Q: What does ML-r2SCAN with HSE06 band edges give for an Al dopant on a Zn site (Al(Zn)) in ordoñezite (zinc antimonate) (in the growth that favours it most) (remark: further charges may be stable)?
A: The formation energy with Fermi level in mid gap is -1.2 eV.

Q: What does ML-r2SCAN+rVV10 with HSE06 band edges give for an Al-on-In antisite (Al(In)) in ordered NaIn₀.₅Al₀.₅Se₂ in I4̄2m (in the growth that favours it most) (remark: further charges may be stable)?
A: The formation energy with Fermi level in mid gap is 0.0 eV.

Task: estimate the ML-r2SCAN with HSE06 band edges result for a Ti dopant on a Ta site (Ti(Ta)) in Sr₄Ta₂O₉ in P6₃/m (in the growth that favours it most) (remark: further charges may be stable).
Answer: formation energy with Fermi level in mid gap 0.1 eV

Q: What does ML-r2SCAN with HSE06 band edges give for a vanadium dopant on an As site in B₆As (boron subarsenide) in R3̄m (in the growth that favours it most) (remark: further charges may be stable)?
A: The formation energy with Fermi level in mid gap is 2.7 eV.

Q: What does an ML model of the study of a defect (r2SCAN, against HSE06's band edges) give for a Zn interstitial defect (Znᵢ) in Ag₃SbS₄ in Pmn2₁ (remark: further charges may be stable)?
A: The defect's formation energy in mid-gap, under the growth that favours it is 1.6 eV.

Task: estimate the ML-r2SCAN with HSE06 band edges result for a N dopant on an O site (N(O)) in KTa₃O₆(ReO₃)₂ in P3̄m1 (in the growth that favours it most) (remark: further charges may be stable).
Answer: formation energy with Fermi level in mid gap 1.8 eV

Q: What does ML-r2SCAN with HSE06 band edges give for a Ti dopant on a Mo site (Ti(Mo)) in Sr₂NiMoO₆ (strontium nickel molybdate) in C2/m (in the growth that favours it most) (remark: further charges may be stable)?
A: The formation energy with Fermi level in mid gap is 1.4 eV.

Q: What does ML-r2SCAN with HSE06 band edges give for the O self-interstitial (Oᵢ) in Cd₄OSe₃ in Pmn2₁ (in the growth that favours it most) (remark: further charges may be stable)?
A: The formation energy with Fermi level in mid gap is 1.7 eV.

Q: What does ML-r2SCAN+rVV10 with HSE06 band edges give for a Zn dopant on a Mg site (Zn(Mg)) in MgGeTe₂ in R3̄m (in the growth that favours it most) (remark: further charges may be stable)?
A: The formation energy with Fermi level in mid gap is 0.4 eV.

Task: estimate the ML-r2SCAN+rVV10 with HSE06 band edges result for a Sn-on-S antisite (Sn(S)) in ordered SnSe₀.₂₅S₀.₇₅ in R3 (in the growth that favours it most) (remark: further charges may be stable).
Answer: formation energy with Fermi level in mid gap 1.5 eV

Task: estimate the ML-r2SCAN with HSE06 band edges result for a Nb-on-La antisite (Nb(La)) in t-lanthanum niobate (in the growth that favours it most) (remark: further charges may be stable).
Answer: formation energy with Fermi level in mid gap 0.6 eV

Q: What does ML-r2SCAN with HSE06 band edges give for an O-on-Mg antisite (O(Mg)) in ordered Mg₀.₅Zn₀.₅SiO₃ in R3 (in the growth that favours it most) (remark: further charges may be stable)?
A: The formation energy with Fermi level in mid gap is 3.8 eV.

Q: What does an ML model of the study of a defect (r2SCAN, against HSE06's band edges) give for interstitial H in TiPtSn in F-43m (remark: further charges may be stable)?
A: The defect's formation energy in mid-gap, under the growth that favours it is 1.6 eV.

Q: What does ML-r2SCAN with HSE06 band edges give for a Te dopant on a Sb site (Te(Sb)) in SrMgSbF in P4/nmm (in the growth that favours it most) (remark: further charges may be stable)?
A: The formation energy with Fermi level in mid gap is 0.0 eV.

Q: What does ML-r2SCAN with HSE06 band edges give for S on As's site in RhSbAs in P21/c (in the growth that favours it most) (remark: further charges may be stable)?
A: The formation energy with Fermi level in mid gap is 0.4 eV.

Task: estimate the ML model of the study of a defect (r2SCAN, against HSE06's band edges) result for interstitial O in PbP2N4 in Pna21 (remark: further charges may be stable).
Answer: defect's formation energy in mid-gap, under the growth that favours it 3.1 eV